Properties predicted by machine learning for possibly hypothetical materials

When a PdSi contact to 3C-SiC(110) is calculated with ML-r2SCAN with HSE06 band edges (remark: this method failed a lab check), the φ$_{Bn}$ is 0.62 eV. When tetragonal Fe$_{3}$RhAl$_{4}$ (space group P4/mmm) is calculated with ML-r²SCAN, the plasma energy is 2.83 eV. When hexagonal TiNiC (space group P$\bar{6}$2m) is calculated with ML-r²SCAN, the bulk modulus is 250 GPa. When a Zr$_{3}$Cu$_{4}$Si$_{2}$ contact to O-terminated diamond(001) is calculated with ML-r²SCAN, the areal energy density of the interface is -4.82 J/m^2. When orthorhombic Ba$_{2}$SiO$_{4}$ (space group Pnma) is calculated with ML-r²SCAN, the bulk modulus is 79 GPa. When InP/In0.4375Ga0.5625As0.75Sb0.25 on InAs(110) is calculated with ML-HSE06 + SOC (remark: this method failed a lab check), the valence band discontinuity ΔE$_{v}$ (positive if higher in the first layer) is -0.59 eV. When Cmce Ba5Sb4(100) on Fm-3m NaCl(100), fit 2 is calculated with ML-r2SCAN+rVV10 with HSE06 band edges, the valence band discontinuity ΔE$_{v}$ (positive if higher in the film) is 4.24 eV. We ran an ML model of a learned potential on melt-quenched amorphous Se$_{48}$Ge$_{32}$Sb$_{13}$Te$_{7}$ and found that its density ρ is 4.83 g/cc. We ran ML-r2SCAN+rVV10 on monoclinic Sr$_{2}$CaGa$_{2}$P$_{4}$ (space group C2/m) and found that its modulus of rigidity is 32.9 GPa. We ran an ML model of the study of a defect (r2SCAN, against HSE06's band edges) on Ca on Ru's site in Ru2SeS3 (space group P21) (remark: further charges may be stable) and found that its E$_{f}$(defect) at E$_{F}$ = (E$_{V}$ + E$_{C}$)/2 for the most favorable chemical potentials is 3.06 eV. We ran ML-r2SCAN+rVV10 on 1L BiOCl in contact with Sn(101) and found that its unrelaxed work of separation W$_{sep}$ is 0.25 J/m^2. When a missing nitrogen atom in orthorhombic BeSiN$_{2}$ (space group Pna2$_{1}$) is calculated with ML-DD-RSH-CAM (remark: further charges may be stable), the donor level (+/0) above E$_{v}$ is 5.18 eV. When monoclinic La$_{6}$Ti$_{2}$O$_{5}$S$_{8}$ (space group P2$_{1}$/m) is calculated with ML-HSE06, the estimated band gap is 2.27 eV. We ran ML-r2SCAN+rVV10 and HSE06 on tetragonal C$_{8}$H$_{8}$F$_{2}$CoN$_{4}$ (space group I4$_{1}$22) and found that its total (electronic + ionic) dielectric constant is 3.69. When melt-quenched amorphous As$_{31}$Te$_{26}$Ge$_{15}$Si$_{14}$Se$_{14}$ is calculated with ML-r2SCAN+D3 (remark: a learned potential made the glass), the energy of formation is 0.01 eV/atom. We ran ML-r2SCAN+rVV10 on 1L PtS$_{2}$ in contact with Os(0001) and found that its unrelaxed work of separation W$_{sep}$ is 1.91 J/m^2. We ran ML-r2SCAN with HSE06 band edges on a Ti$_{2}$Pd$_{3}$ contact to AlGaN$_{2}$(000$\bar{1}$) (remark: this method failed a lab check) and found that its φ$_{Bn}$ is 1.73 eV. When monoclinic Y$_{3}$RhTe (space group P2$_{1}$/m) is calculated with ML-r²SCAN, the electron-phonon resistivity at 300 K is 138 uOhm cm. When interstitial scandium in monoclinic YSc$_{3}$Te$_{6}$ (space group P2$_{1}$/m) (in the growth that favours it most) is calculated with ML-r2SCAN with HSE06 band edges (remark: further charges may be stable), the defect formation energy at mid-gap is 0.40 eV. When Tl2PdSe4 (space group P21/c) is calculated with ML-r²SCAN, the estimated band gap is 0.50 eV. We ran ML-HSE06 + SOC on Si0.28125Ge0.71875/GaAs0.6875P0.3125 on Si0.75Ge0.25(110) (remark: this method failed a lab check) and found that its valence band discontinuity ΔE$_{v}$ (positive if higher in the first layer) is 0.47 eV. When an isolated Y impurity in bcc Sb is calculated with ML-r²SCAN, the heat of solution ΔH$_{sol}$ from the pure element is -1.74 eV. When cubic NaMgNiH$_{6}$ (space group F$\bar{4}$3m) is calculated with ML-r²SCAN, the modulus of rigidity is 33.7 GPa. When triclinic CaAg$_{2}$SnS$_{4}$ (space group P$\bar{1}$) is calculated with ML-r²SCAN, the ε$_{∞}$ (r2SCAN) is 6.26. When the (112) surface of NiPa8 (space group I4/mmm) is calculated with ML-r²SCAN, the E$_{ads}$(Cl) from r2SCAN is -2.53 eV. When ZnGeO$_{3}$(0001) grown on ZnCN$_{2}$(110) is calculated with ML-r2SCAN+rVV10 with HSE06 band edges, the valence band discontinuity ΔE$_{v}$ (positive if higher in the film) is -0.46 eV. When β-In0.25Ga1.75O3/β-Al0.75Ga1.25O3 on β-Lu2O3(010) is calculated with an ML model of a dielectric-dependent hybrid + SOC (remark: this method failed a lab check), the conduction band discontinuity ΔE$_{c}$ (positive if higher in the second layer) is 0.95 eV. When melt-quenched amorphous Se$_{75}$As$_{19}$Sb$_{6}$ is calculated with ML-r2SCAN+D3 (remark: a learned potential made the glass), the energy of formation is 0.01 eV/atom. When tetragonal Ba$_{4}$Sc$_{7}$Al$_{3}$Zn$_{3}$Te$_{12}$Se$_{10}$ (space group I$\bar{4}$) is calculated with ML-r2SCAN+rVV10 (remark: without LO-TO splitting), the ω$_{max}$(Γ) is 367 cm-1. When cubic Lu$_{2}$SrS$_{4}$ (space group Fd$\bar{3}$m) is calculated with ML-r2SCAN0, the clamped-ion dielectric permittivity ε(∞) is 4.32. When CsAg(VO3)2 (space group C2/m) is calculated with ML-r2SCANh, the total (electronic + ionic) dielectric constant is 9.6. We ran ML-r²SCAN on the (11$\bar{2}$0) facet of rhombohedral Li$_{4}$BiIn$_{2}$ (space group R3m) and found that its surface energy γ is 0.53 J/m^2.